ML estimates for materials that may not exist (not first-principles results).

At the ML-r²SCAN level, a-(TeO2)0.44(TiO2)0.22(SnO2)0.19(MgO)0.15 (remark: a learned potential made the glass) shows a static dielectric constant of 18.2.
At the ML-r²SCAN level, a-Sb23Te22S55 (at.%) (remark: a learned potential made the glass) shows a static dielectric constant of 22.0.
According to ML-r²SCAN, a-(Ga2O3)0.42(In2O3)0.261(ZrO2)0.319 (remark: a learned potential made the glass) has a static dielectric constant of 15.1.
According to ML-r²SCAN, amorphous Al58Ti28Si14 oxide (remark: a learned potential made the glass) has a static dielectric constant of 11.2.